Surrogate-model predictions

With surrogate r²SCAN+rVV10, we obtain for an AlB2 (10-12)/CuCrO2 (1-102) junction (remark: this method failed a lab check: work of separation) a work of separation W_sep of 2.32 J m-2.
With surrogate r²SCAN+rVV10, we obtain for a ZrNi3 (10-10)/Ni3B (010) junction a work of separation W_sep of 5.24 J m-2.